Estimates for ideal, clean interfaces

MnPt (001) [P4/mmm]/AuZn (111) [Pm-3m] | surrogate r2SCAN+rVV10 | work of separation: 3.1 J/m²
Ta2C (0001) [P-3m1]/HfRu (110) [Pm-3m] | surrogate r2SCAN+rVV10 | work of separation: 4.8 J/m²
Al(111) on MgWO4(010) (wolframite structure) | surrogate r2SCAN+rVV10 (remark: this method failed a lab check: a work of adhesion's change between two substrates) | work of separation: 0.6 J/m²
CoAl (110) [Pm-3m]/Co2B (101) [I4/mcm] | surrogate r2SCAN+rVV10 | work of separation: 4.4 J/m²
Cr3Si (111) [Pm-3n]/AgGaTe2 (103) [I-42d] | surrogate r2SCAN+rVV10 (remark: this method failed a lab check: work of separation) | work of separation: 2.5 J/m²
Sr-terminated SrVO3 (001) (cubic perovskite structure) covered by Sr (111) | surrogate r2SCAN+rVV10 (remark: this method has passed no lab check, and failed one on pairs that react) | work of separation: 0.8 J/m²
Fe (110) [Im-3m]/YPt2 (100) [Fd-3m] | surrogate r2SCAN+rVV10 | work of separation: 3.4 J/m²
TiSe2 (0001) [P-3m1]/NdSe2 (100) [P21/c] | surrogate r2SCAN+rVV10 (remark: this method failed a lab check: work of separation) | work of separation: 0.4 J/m²